Rough figures, taken from calculations and perturbed at random.

The approximate DFT-HSE06 number for the metastable (2+/1+) thermodynamic transition level below the conduction band edge of Hf on Si's site next to a vacancy of N in beta-Si3N4 (P63/m) is about 5.8 eV.
The predicted binding energy Eb (energy cost of separating the pair) for neutral defects for substitutional N on the O site paired with interstitial Ga in β-Ga2O3 (C2/m, #12), using approximate DFT-HSE06, is about 2.8 eV.
System: substitutional Ge on the Al site paired with substitutional Y on the Al site in AlN; functional: approximate DFT-HSE06; binding energy Eb (energy cost of separating the pair) for neutral defects: 0.26 eV.
As for Sn in place of Si at the interface of GaP on Si(001) (1.69×10¹⁴ per cm²), the change in the band discontinuities (GaP minus silicon) with approximate DFT-HSE06 comes out at about 0.0 eV.
According to approximate DFT-HSE06, the binding energy Eb (energy cost of separating the pair) for Fermi level at the host's own trapped hole's level for substitutional C on the O site paired with substitutional Cl on the O site in beta-Ga2O3 (C2/m, #12) (remark: C_O–Cl_O(+5) may not be converged; the host may rearrange around C_O–Cl_O(+5); C_O(+5) may not be converged) equals about -1.4 eV.
For the electron barrier from MoSi2N4 into BiOBr for 1L-BiOBr/1L-MoSi2N4, the approximate r²SCAN+rVV10 with HSE06 band edges value is -1.0 eV.
Next is substitutional B on the Si site paired with substitutional O on the N site in beta-N4Si3, where approximate DFT-r2SCAN puts the metastable (1-/2-) thermodynamic transition level above the valence band edge at 3.48 eV.
For reference, the approximate r²SCAN+rVV10 with HSE06 band edges φBn for In(101) on InTaO4(−111) (wolframite structure) is about 1.72 eV.
The predicted Em in the (0 0 1) plane for Mn migration by the interstitial mechanism in BN (P63/mmc, hexagonal, charge 0, unpaired electrons: 3), using approximate DFT-HSE06, is 1.17 eV.
Note that the approximate HSE06 + SOC electron barrier from Al0.1875Ga0.8125As0.3125P0.125Sb0.5625 into InP for an Al0.1875Ga0.8125As0.3125P0.125Sb0.5625/InP heterostructure, coherently strained to (001)-oriented InP is -0.47 eV.
Going by approximate DFT-r2SCAN, the unrelaxed work of separation for a crystalline Hf3V gate on a-Al2O3, with 4.5 O/nm² at the interface (remark: a learned potential made the glass) should be 3.28 J/m2.
The table lists the approximate r²SCAN (VASP, relaxed) electron injection barrier shift for a-Ti0.50Si0.50/Si (contact sample 10, dopant: In_Si, plane 2, site 1, NN: 4 Si) as about 0.33 eV.
Going by approximate DFT-HSE06, the electron barrier from GaAs into AlAs for the interface of AlAs on GaAs(001) should be about 0.1 eV.
For Ga substituting for Ge or Si at the Si0.5Ge0.5/Si(001) heterointerface (sheet concentration of 1.69×10¹⁴ atoms/cm²) (remark: the alloy is an ordered stand-in), the segregation energy from bulk Si at the approximate DFT-HSE06 level of theory is -0.3 eV.
Going by approximate r²SCAN+rVV10 with HSE06 band edges, the electron barrier from Bi2Te3 into GaTe for GaTe on Bi2Te3 should be 1.2 eV.
For interstitial F at the GaP/Si(001) interface (sheet concentration of 1.69×10¹⁴ atoms/cm²), we find the approximate DFT-r2SCAN ΔE for impurity transfer (bulk Si → bulk GaP) to be about 0.1 eV.
